| crystal | space group | method | result |
|---|---|---|---|
| C4Pb6N11NaO2 | C2/c | ML-r2SCAN+rVV10 | hole mass 1.46 m_e |
| B$_{2}$CaHO$_{6}$Ta | No. 33 | ML-r2SCAN, averaged at 300 K, over all directions | mean hole mass 5.5 mₑ |
| C9H11AlO2W | R3 | ML-r2SCAN+rVV10 | hole mass 13.1 m_e |
| Ag$_{2}$LaO$_{2}$ScTe$_{2}$ | No. 2 | ML-r2SCAN+rVV10 | hole mass 0.51 m_e |
| AtFr$_{3}$O | No. 194 | ML-r2SCAN+rVV10 | hole mass 3.9 m_e |
| Ge$_{3}$O$_{9}$RaRbSc | No. 14 | ML-DFT (r2SCAN) | hole mass 10.0 m_e |
| LaNbO$_{4}$ | No. 166 | ML-r2SCAN+U | hole mass 2.39 m_e |
| Cs2PuF8 | C2/m | ML-r2SCAN+rVV10 | hole mass 26.3 m_e |